Pb7InGa2P2 (space group I4/mmm) | ML-r2SCAN | reflectance (550 nm): 68.2 %
Cd24In9Ga6Co16Rh10 (space group #216) | ML-r2SCAN | reflectance (550 nm): 56.9 %
Sr4Th3ZrSc2As10 (space group #148) | ML-r2SCAN+rVV10 | reflectance (550 nm): 36.3 %
NiRuPdSi (space group #216) | ML-r2SCAN | reflectance (550 nm): 55.8 %
Ti5Co4Rh (space group P4/mmm) | ML-r2SCAN | reflectance (550 nm): 47.8 %
CsZnBi2Sb2Pd11 (space group Imm2) | ML-r2SCAN | reflectance (550 nm): 57.3 %
YPtGe2 (space group #71) | ML-r2SCAN | reflectance (550 nm): 48.1 %
Pd3Po8 (space group #148) | ML-r2SCAN | reflectance (550 nm): 67.7 %
YPtCuGe2 (space group #119) | ML-r2SCAN | reflectance (550 nm): 44.1 %
Y2HfSc2Al10Zn3 (space group #111) | ML-r2SCAN | reflectance (550 nm): 58.0 %
In2Ag3RhF9 (space group #12) | ML-r2SCAN | reflectance (550 nm): 14.8 %
CaCuIn2 (space group Cmcm) | ML-r2SCAN | reflectance (550 nm): 58.4 %
Co5Ga2As2 (space group #166) | ML-r2SCAN | reflectance (550 nm): 49.6 %
Zr3Ge2IrPd3 (space group #189) | ML-r2SCAN | reflectance (550 nm): 48.8 %
Ca2NiAu3Sn4 (space group #115) | ML-r2SCAN | reflectance (550 nm): 47.8 %
Sr2Al10Zn6Re (space group #160) | ML-r2SCAN | reflectance (550 nm): 63.1 %